Formula  Symmetry  Case  Functional  Result
monoclinic MgGe  #11  -  ML-r²SCAN  mean imaginary part of the interband dielectric function from 800 to 2500 nm 14.0
orthorhombic Ba4Mn2O7  #64  -  ML-r²SCAN+U  Poisson's coefficient ν 0.285
hexagonal Li3Sc2Sn3  #193  -  ML-r²SCAN  luminous transmittance of a 10 nm thick film 25.0 %
orthorhombic HfZn6Cu7Pd  #69  -  ML-r²SCAN  imaginary part of the dielectric constant due to interband transitions at 2 eV 15.7
film of L12 VRh3(110) on cubic TiC(100)  -  -  ML-r²SCAN+rVV10  work function difference (VRh3 minus TiC) -0.26 eV
monoclinic LaTaNbIr2  #12  -  ML-r²SCAN  highest spin moment in any atom-centred sphere 0.23 μB
Co4CuAu2  P1  -  ML-r²SCAN  largest intraband plasma frequency 5.52 eV
AgZn2ScS4  P3m1  -  ML-r²SCAN+rVV10  predicted smallest direct gap 1.83 eV
Mg12Bi7Sb  R-3  (0001) surface, from the bulk band edges  ML-r²SCAN+rVV10  E_vac − E_CBM 3.46 eV
trigonal Sc3ZrN2  #164  -  ML-r²SCAN  N(EF) including spin-orbit coupling 0.490 per eV per atom
trigonal RbCdIrBr6  #149  -  ML-r²SCAN+rVV10  hole effective mass along the c axis 8.9 m0
orthorhombic Sr4MnZrO8  #65  -  ML-r²SCAN+U  electron effective mass along c 1.45 m0
ZrCoAl2  Cmcm  -  ML-r²SCAN  maximum local moment m_max 0.341 μB
InAs–GaAs1−xSbx (x = 0.125) heterointerface on Zn0.75Cd0.25Se(001)  -  -  ML-HSE06 + spin-orbit coupling  predicted bandgap of GaAs0.875Sb0.125 0.86 eV
rhombohedral ZnAl10O16  #160  -  ML-r²SCAN  Debye characteristic temperature 858 K
rhombohedral Cs6H4S  #167  -  ML-r²SCAN+rVV10  E 15.7 GPa